Estimates, from a fitted model

Columns: ML-estimated volume per atom [Å³/atom]; ML-estimated enthalpy of formation ΔH_f [eV/atom]; ML-estimated hardness [gigapascals]
Ta3Cl6I = 25.0 -1.29 2.5
H2N2C7Cl3 = 14.14 0.08 2.2
SrCuAsHO5 = 12.24 -1.81 5.1
ordered Al1.5In0.5S3 [Pnnm] = 22.0 -1.20 3.3
Zn3Sb6N8O6 = 15.82 -0.47 4.0
Er2SnFe = 22.6 -0.52 3.7
RhGe3 = 16.79 -0.25 5.7
Rb0.3Na0.7CNO = 14.99 -1.06 1.1
ScTiAgO4 = 12.42 -2.83 6.6
K2ZnFeF6 = 13.74 -2.81 2.6
Na3TaNi2S6 = 18.87 -1.05 2.2
ZnBiBr7 = 34.5 -0.74 0.71
Zr21Si12Ge7Pd8 = 17.43 -0.99 10
KLuO6Se2 = 16.32 -1.98 2.6
InC2Cs6SeCl3 = 37.0 -1.18 1.0
Sc5Bi4Se [I4/m] = 25.3 -1.04 3.3